Cu2MgSnTe4 [I-4], temperature: 300 / ML-r2SCAN+rVV10 / mean κ_lat at 300 K with no phonon–isotope scattering (r2SCAN phonon BTE): 6.3 W/m·K
GdNdTeO6 [P-31c, trigonal], at 300 K / ML-DFT (r2SCAN) / phonon thermal conductivity of the isotopically pure crystal: 5.2 W/m·K
C9H15GdO12 [Cc, monoclinic], at 300 K / ML-DFT (r2SCAN) / phonon thermal conductivity of the isotopically pure crystal: 1.22 W/m·K
Ca5Nb2GeN8 [P2/m, monoclinic] / ML-DFT (r2SCAN) / mean κ_lat at 300 K with no phonon–isotope scattering (r2SCAN phonon BTE): 3.3 W/m·K